Rough figures, taken from calculations and perturbed at random

Within approximate HSE06, the 1NN complex of N occupying one O site with an extra Li atom between lattice sites in monoclinic HfO2 (remark: N_O–Li_i(+6) may not be converged; the host may rearrange around N_O(+6); N_O(+6) may not be converged) is found to have a binding energy (Fermi level at the host's own trapped hole's level) of -0.36 eV.